SnTe₄As₆ (P2₁/c) / ML-r2SCAN+rVV10, quasi-harmonic to first order / average linear CTE at 300 K (r2SCAN): 14.4 ×10⁻⁶ K⁻¹
Ti₆AlP₂ (P6̄2m) / ML-HSE / estimated electronic band gap: 0.00 eV
amorphous MgO–Ta₂O₅–GeO₂ (81.5 mol% MgO, 8.7 mol% Ta₂O₅, 9.8 mol% GeO₂) / ML-r2SCAN with HSE06's shift (remark: a learned potential made the glass; this method failed a lab check) / estimated Tauc band gap: 4.92 eV
β-(Al₀.₆₂₅Ga₀.₃₇₅)₂O₃/β-ScYO₃ heterostructure on a (010) β-Al₁.₂₅In₀.₅Ga₀.₂₅O₃ substrate / an ML model of a dielectric-dependent hybrid with spin–orbit coupling (remark: this method failed a lab check) / VBM of β-Al₁.₂₅Ga₀.₇₅O₃ relative to β-ScYO₃: -0.19 eV
Pm-3m TiRu(110) on P42/mnm ZnF2(110), fit 4 / ML-r2SCAN+rVV10 with HSE06 band edges (remark: this method failed a lab check) / Schottky barrier Φ_n: 1.23 eV
BaB₅O₇N (Pna2₁), point defect V_{O}, at the allowed chemical potentials that minimize its formation energy / ML-r2SCAN with HSE06 band edges (remark: further charges may be stable) / formation energy for E_F in the middle of the band gap: 2.14 eV
In0.1875Ga0.8125N/Al0.5Ga0.5N on GaN(0001) / ML-HSE06 with spin–orbit coupling (remark: this method failed a lab check) / VBM of In₀.₁₈₇₅Ga₀.₈₁₂₅N relative to Al₀.₅Ga₀.₅N: 0.56 eV
Hf₂GaAl₆ (P6̄2m) / ML-r²SCAN / formation energy from the elements: -0.23 eV per atom
Ba₃Si₅Au₁₀Se₁₈(211) surface (I222) / ML-r2SCAN+rVV10 / surface energy: 0.41 J/m^2
Tm₅FeSb₅Te₆ (R3̄m) / ML-r2SCAN+rVV10 / bulk modulus B: 59 GPa
LaGa2 (Cmmm), (201) surface / ML-RPBE / adsorption energy of atomic nitrogen at the GGA-RPBE level: -0.70 eV
orthorhombic KO (110) with a cubic Mg₂Si (110) overlayer / ML-r2SCAN+rVV10 (remark: this method failed a lab check) / work of separation: 1.05 J/m^2
tetragonal YSi₂ (103) contact to hexagonal MoS₂ (0001) / ML-r2SCAN+rVV10 with HSE06 band edges (remark: this method failed a lab check) / Schottky barrier Φ_n: 0.35 eV
Ag₂GdF₅ (Immm), absolute temperature 300 K / ML-r²SCAN / lattice thermal conductivity without isotope scattering: 1.45 W/(m K)
Ra₃Ac₂Zn₉O₁₅ (P2/c), Ra–Zn antisite pair, charge: 0 / ML-r²SCAN / site-exchange energy for two neighboring atoms: 2.66 eV
body-centered cubic Pt, gold dissolved at low concentration / ML-r²SCAN / enthalpy of dissolution of the solute from its elemental form: 0.23 eV
amorphous Nb₀.₆₆Si₀.₃₄O₁.₆₁N₀.₄₈ / ML-r2SCAN+rVV10 (remark: a learned potential made the glass) / ΔE_f: -2.44 eV per atom
a-SiO₂/(Nd,Ti)O_x/a-HfO₂ (Nd:Ti = 75:25 in the interlayer) / ML-r²SCAN (remark: a learned potential made the glass; this method failed a lab check; the HfO2 is largely crystalline) / change in threshold voltage: -0.431 V
Si₀.₁₂₅Ge₀.₇₅Sn₀.₁₂₅/SiSn (Sn content 9.375%) heterostructure on a (001) Ge substrate / ML-HSE06 with spin–orbit coupling (remark: this method failed a lab check) / CBM of Si₀.₉₀₆₂₅Sn₀.₀₉₃₇₅ relative to Si₀.₁₂₅Ge₀.₇₅Sn₀.₁₂₅: -0.57 eV
Ta₆Si₁₀Ir₅W₄ (Pm) / ML-r²SCAN / estimated electronic band gap: 0.00 eV
amorphous Si₀.₅₉Zr₀.₂₆Hf₀.₁₅O₀.₆₂N₀.₉₂ / ML-r2SCAN+rVV10 (remark: a learned potential made the glass) / ΔE_f: -2.04 eV per atom
tetragonal K₂PdCl₄ (001)/tetragonal CuInS₂ (101) heterostructure / ML-r2SCAN+rVV10 with HSE06 band edges / VBM of K₂PdCl₄ relative to CuInS₂: -0.07 eV
GaAs/AlP0.6875Sb0.3125 on Si0.5Ge0.5(001) / ML-HSE06 with spin–orbit coupling (remark: this method failed a lab check) / CBM of AlP₀.₆₈₇₅Sb₀.₃₁₂₅ relative to GaAs: -0.18 eV
AsSe5 (R-3m), (01-15) surface / ML-r2SCAN+rVV10 / surface energy: 0.19 J/m^2
CsMgScS₃ (Cmcm) / ML-r2SCAN+rVV10 / m_e*: 1.05 m_0
Na₂Sc₂InF₁₁ (P3₁) / ML-r²SCAN / m_e*: 3.6 m_0
amorphous SiO₂–Al₂O₃–SnO₂ (71.6 mol% SiO₂, 23.5 mol% Al₂O₃, 4.9 mol% SnO₂) / ML-r2SCAN+rVV10 (remark: a learned potential made the glass) / Young's modulus (Y): 83 GPa
La₆Y₂ScFe₃O₁₈ (C2/m) / ML-r²SCAN / G-modulus: 70 GPa
Mn5Al10Co15Pt12Au8 (P4/nmm) / ML-r²SCAN / formation energy from the elements: -0.49 eV per atom
L-Mg₂NF, point defect C_{N} / ML-HSE (remark: further charges may be stable) / (0/+) donor level above the valence band: 0.81 eV
Hf₃TiAl₁₂Si₈ (Pmc2₁) / ML-r²SCAN / estimated electronic band gap: 0.00 eV
Cs3Ir2 (Pnma), (101) surface / ML-r²SCAN / work function Φ: 1.73 eV